Estimated by a model fitted to DFT

ML-r²SCAN+rVV10 predicts that hexagonal Pr(0001) on top of trigonal Ho₂O₂Se(0001) (remark: this method failed a lab check: work of separation) has a work of separation (WoS) of 2.01 J/m².